Estimates only: a machine-learned model predicted what each named method would give, and no value below is a calculation or measurement. Some random noise has been added.

According to ML-predicted r2SCAN, the segregation energy per atom (most stable interface position minus a position inside the semiconductor) for B substituting for Si at the interface that Si(110) forms with IrSi (remark: an idealized interface) equals -0.93 eV.
In the ML-predicted HSE06 description of a complex of one Mo atom in place of a host Ge atom and substitutional F on the Ge site at nearest-neighbour separation in Ge (Fd-3m), the binding energy (energy released when two neutral defects form a neutral pair) is 1.9 eV.
In ML-predicted HSE06, the binding energy (cost of moving the two defects far apart, all species neutral) associated with a vacancy on the W sublattice immediately neighbouring one Ti atom in place of a host W atom in bulk 2H-WS2 is about 0.40 eV.
The entry for the Sn_Al substitutional defect in the first coordination shell of B substituting for Al in AlN (P63mc) records the ML-predicted HSE06 pair binding energy (neutral charge states, negative if unbound) as 1.3 eV.
Entry for the Ga_In substitutional defect with an extra Ru atom between lattice sites as its nearest neighbour in InP: ML-predicted HSE06 neutral complex binding energy = about 0.3 eV.
The ML-predicted HSE06 total vacancy-dopant binding energy for the dopant-decorated vacancy Zn3CV in Ge (remark: all defects neutral) is 2.38 eV.
What does ML-predicted r2SCAN give for the bulk-to-interface transfer energy (dopant energy at the best interface site minus that in the semiconductor) of Fe at an interstitial site at the Si(111) face beneath a layer of Ni3Ge (remark: an idealized interface)? -1.48 eV.
Turning to a single Zr interstitial at the plane of contact between Fe3Si and Si(111) (remark: an idealized interface), the ML-predicted r2SCAN interfacial dopant segregation energy amounts to -4.0 eV.
Our ML-predicted HSE06 estimate of the pair dissociation energy (energy needed to split the neutral pair into isolated neutral defects) for a complex of one Sc atom in an interstitial position and a single N atom replacing O at nearest-neighbour separation in MgO (Fm-3m) is about 5.8 eV.
Within the ML-predicted HSE06 approximation, the neutral-pair binding energy (positive when the pair is more stable than its separate neutral parts) for the 1NN complex of a single Li interstitial with substitutional P on the O site in polar orthorhombic HfO2 takes the value 3.0 eV.
For Ir(111) deposited over 11.1 B atoms per square nanometre on tetragonal zirconia-type HfO2(101) (remark: not checked against measurements), the ML-predicted r2SCAN relaxed work of separation (impurity left on the energetically preferred surface) is 2.5 J/m2.
For reference, the ML-predicted r2SCAN interfacial segregation energy (energy at the preferred interface site, taking the semiconductor interior as zero) for a single Mo interstitial in the interfacial region of Hf3Si2/Si(111) (remark: an idealized interface) is -2.2 eV.
